Learned estimates of DFT results for possibly hypothetical materials (not simulated directly).

formula; symmetry; system; theory; trap depth of the deepest defect level, relative to the nearest band edge [eV]
ZnZrO3; R3c; interstitial Ba; ML-r2SCAN, against HSE06's band edges; 1.3
Li4TaNb3O12; R3; Zr on Nb's site; ML-r2SCAN, against HSE06's band edges; 1.1